Estimates, from a fitted model

Columns: ML-estimated bulk modulus B [gigapascals]; ML-estimated Debye temperature [K]; ML-estimated thermal conductivity [W/(m K)]; ML-estimated mean atomic volume [Å^3]; ML-estimated shear modulus G [GPa]
Al2 I6 Ni3 O21 | 52 325 1.80 13.63 31.9
C2/m Ho2Ti2C3 | 150 487 16.9 14.46 92
Co1 Pd1 Sn1 V1 | 170 247 6.7 14.67 43.5
CeHfO4 | 200 437 6.3 12.65 86
Au1 Si1 Tm1 | 110 301 4.22 19.15 57
Cr1 O15 Re4 Sr4 | 130 387 2.23 12.99 62
F32 O1 Pb8 Yb6 | 71 268 1.36 14.53 31.2
O12 Sm1 Y7 | 150 472 5.8 15.01 66
Ni0.2Pd0.8 | 190 300 78 14.06 57
Rh2 Sc1 | 180 347 22.0 16.02 71
K3SiF7 | 32 313 1.20 15.00 15.1
CrCoAg0.1Ni0.9 | 180 459 23.3 11.69 84
Cu1 Ge1 Mg1 (F-43m, No. 216) | 80 375 76 16.76 41.9
As1 C2 | 34 336 39.4 15.18 28.0
H5 Sr2 Tl1 | 32 252 1.69 15.70 20.3
CeAuSi2 | 110 288 9.4 19.80 53